Neural-network predictions (not simulated directly).

Crystal, Symmetry, Functional, Absorptive part of the interband relative permittivity at 0.5 eV
Sc2ZnZr, "P4/mmm, no. 123", ML-r²SCAN, 63
La2NiZn8, "P4/mmm, no. 123", ML-r²SCAN, 87
Pd5Co6Si, C2/m, ML-r²SCAN, 94
Ag9Ba11CuHg15, "P4/mmm, no. 123", ML-r²SCAN, 61
Au5RuSc6, "Cmmm, no. 65", ML-r²SCAN, 72
Co5Cu4La5Sn, "P63/mmc, no. 194", ML-r²SCAN, 63
Rh2SnSb, Pmn21, ML-r²SCAN, 7.4
Au3GaGePtZr8, "Cmc21, no. 36", ML-r²SCAN, 75